Output of a DFT surrogate for materials that may not exist:

ML-r2SCAN predicts that Ho2TiAl2GeO10 (I41/amd) (absolute temperature 300 K) has a lattice thermal conductivity without isotope scattering of 6.1 W/m·K.